Surrogate-model predictions

We ran ML-predicted HSE06 on a complex of substitutional B on the Hf sublattice and C in place of one Hf atom in monoclinic HfO2 and found that its binding energy associated with B_Hf(+1) + C_Hf(+2) → B_Hf–C_Hf(+3) is 1.63 eV.
We ran ML-estimated r2SCAN on the 0 state of diffusing Nb interstitials in Si (diamond-cubic) and found that its diffusion barrier is 2.1 eV.